Predictions of a model fitted to DFT for known or invented materials (not calculations)

We ran ML-r²SCAN+rVV10 on RbCeGeS4 (P21/m) and found that its estimated Eg is 0.82 eV.

We ran ML-r²SCAN+rVV10 on Ag3Sn2Te4 (C2/c) and found that its estimated Eg is 0.00 eV.

We ran ML-r²SCAN on Li4Nb9InS2O24 (C2) and found that its estimated Eg is 2.19 eV.

We ran ML-r²SCAN+D4 on YHgO2Cl (P-1) and found that its estimated Eg is 3.09 eV.